Surrogate-model predictions

* P-6m2 MoC(10-10) on Fm-3m Ag(111): surrogate r²SCAN+rVV10 W_sep 2.49 J/m²
* InTe(100) (Fm-3m)/BaAg5(10-10) (P6/mmm): surrogate r²SCAN+rVV10 W_sep 1.29 J/m²
* NdCd(111) (Pm-3m)/SrPd5(11-21) (P6/mmm): surrogate r²SCAN+rVV10 W_sep 3.31 J/m²
* Cu3Ge(100) (Pmmn)/Ca2V2O7(001) (P-1): surrogate r²SCAN+rVV10 (remark: this method failed a lab check: work of separation) W_sep 0.62 J/m²
* Ti2AlN(0001) (P63/mmc)/ZnF2(100) (P42/mnm): surrogate r²SCAN+rVV10 (remark: this method failed a lab check: work of separation) W_sep 3.27 J/m²
* ZnTe(110) (F-43m)/RbSmSe2(10-14) (R-3m): surrogate r²SCAN+rVV10 W_sep 0.36 J/m²
* TaC(100) (Fm-3m)/Cu3PSe4(010) (Pmn21): surrogate r²SCAN+rVV10 (remark: this method failed a lab check: work of separation) W_sep 1.02 J/m²
* Pd(110) (Fm-3m)/CaMg2N2(0001) (P-3m1): surrogate r²SCAN+rVV10 (remark: this method failed a lab check: work of separation) W_sep 2.05 J/m²
* Fd-3m Fe3O4(111) on P63/mmc Ti3Al(0001): surrogate r²SCAN+rVV10 W_sep 3.56 J/m²
* Co2FeGa(100) (Fm-3m)/GaSb(100) (F-43m): surrogate r²SCAN+rVV10 (remark: this method failed a lab check: work of separation) W_sep 2.17 J/m²
* Y3Ge4(001) (Cmcm)/BaCu2Se2(100) (Pnma): surrogate r²SCAN+rVV10 (remark: this method failed a lab check: work of separation) W_sep 2.29 J/m²
* Pnma Pt3Ge2(001) on I4/mmm TiGa3(101): surrogate r²SCAN+rVV10 W_sep 2.34 J/m²
* TiH2(101) (I4/mmm)/NaCl(110) (Fm-3m): surrogate r²SCAN+rVV10 (remark: this method failed a lab check: work of separation) W_sep 0.37 J/m²
* P63/mmc Mg(0001) on I4/mcm Hf2Si(001): surrogate r²SCAN+rVV10 W_sep 2.31 J/m²
* NaLuS2(10-14) (R-3m)/NaTmS2(10-14) (R-3m): surrogate r²SCAN+rVV10 W_sep 1.34 J/m²
* BaSb2O6(11-20) (P-31m)/LiRhO2(10-14) (R-3m): surrogate r²SCAN+rVV10 W_sep 2.06 J/m²
* polar orthorhombic hafnia-type HfO2(100) covered by Ta(110): surrogate r²SCAN+rVV10 (remark: this method failed a lab check: a work of adhesion's change between two substrates) W_sep 2.53 J/m²
* Sb(0001) (R-3m)/RbSmO2(0001) (R-3m): surrogate r²SCAN+rVV10 (remark: this method failed a lab check: work of separation) W_sep 0.27 J/m²
* Ca3SiO(100) (Pnma)/K2PdCl6(110) (Fm-3m): surrogate r²SCAN+rVV10 W_sep 2.07 J/m²
* P6/mmm ThNi2(0001) on P63/m Ti3Se4(10-10): surrogate r²SCAN+rVV10 W_sep 2.15 J/m²
* Fd-3m Gd2Sn2O7(110) on P42/nmc HfO2(100): surrogate r²SCAN+rVV10 W_sep 1.78 J/m²
* Fm-3m Au(110) on I4/mmm Ba2HfS4(001): surrogate r²SCAN+rVV10 (remark: this method failed a lab check: work of separation) W_sep 1.01 J/m²
* Au(111) (Fm-3m)/CrO2(100) (P42/mnm): surrogate r²SCAN+rVV10 W_sep 0.96 J/m²
* LaTe(100) (Fm-3m)/HfZrO4(001) (P-1) [baddeleyite (001)]: surrogate r²SCAN+rVV10 (remark: this method failed a lab check: work of separation) W_sep 1.03 J/m²